# A fitted model's guesses for real and hypothetical materials (not calculations)

When the trigonal Ge2As2Te5(0001)/hexagonal BaAgSb(11-20) heterointerface, fit 2 is calculated with ML-r2SCAN+rVV10 with HSE06 band edges, the valence band step from BaAgSb to Ge2As2Te5 is -0.55 eV.
When the tetragonal ThOTe(001)/cubic BAs(110) heterointerface is calculated with ML-r2SCAN+rVV10 with HSE06 band edges, the valence band step from BAs to ThOTe is -0.18 eV.
When the cubic AlP(111)B/rhombohedral InSe(0001) heterointerface, fit 2 is calculated with ML-r2SCAN+rVV10 with HSE06 band edges, the valence band step from InSe to AlP is 0.59 eV.
We ran ML-r2SCAN+rVV10 with HSE06 band edges on the cubic MgAl2O4(111)/trigonal CaMg2N2(0001) heterointerface and found that its valence band step from CaMg2N2 to MgAl2O4 is -3.27 eV.
When the antiperovskite Sr3BiN(110)/tetragonal CuGaS2(101) heterointerface is calculated with ML-r2SCAN+rVV10 with HSE06 band edges, the valence band step from CuGaS2 to Sr3BiN is 1.57 eV.
We ran ML-r2SCAN+rVV10 with HSE06 band edges on the rhombohedral KPrO2(0001)/tetragonal ZrO2(001) heterointerface (remark: 4f levels left out) and found that its valence band step from ZrO2 to KPrO2 is 4.69 eV.
We ran ML-r2SCAN+rVV10 with HSE06 band edges on the tetragonal MgF2(100)/orthorhombic Cu2CdGeS4(110) heterointerface and found that its valence band step from Cu2CdGeS4 to MgF2 is -5.71 eV.
We ran ML-r2SCAN+rVV10 with HSE06 band edges on P63mc GaN(11-20) on R-3 MnTiO3(01-12) and found that its valence band step from MnTiO3 to GaN is -0.22 eV.
We ran ML-r2SCAN+rVV10 with HSE06 band edges on Pmc21 ScAlN2(010) [wurtzite (10-10)] on P-4m2 Ga2AsP(100) [zincblende (110)] and found that its valence band step from Ga2AsP to ScAlN2 is -1.75 eV.
When the orthorhombic Ba2ZnBi2(110)/tetragonal SrHCl(001) heterointerface is calculated with ML-r2SCAN+rVV10 with HSE06 band edges, the valence band step from SrHCl to Ba2ZnBi2 is 4.46 eV.
When the rhombohedral Ag3AsSe3(11-20)/cubic BaSnO3(110) heterointerface is calculated with ML-r2SCAN+rVV10 with HSE06 band edges, the valence band step from BaSnO3 to Ag3AsSe3 is 2.64 eV.
We ran ML-r2SCAN+rVV10 with HSE06 band edges on the trigonal MgCl2(0001)/orthorhombic LiB3O5(100) heterointerface and found that its valence band step from LiB3O5 to MgCl2 is 0.35 eV.